| compound | symmetry | system | functional | result |
|---|---|---|---|---|
| TaS2(0001) on top of Ta2N(10-10) | - | - | ML-r2SCAN+rVV10 | shortest distance across 2.47 Å |
| YZn2Rh2 | I-4m2 | neutral Y vacancy, Y-rich | ML-DFT (r2SCAN) | unrelaxed formation energy 4.85 eV |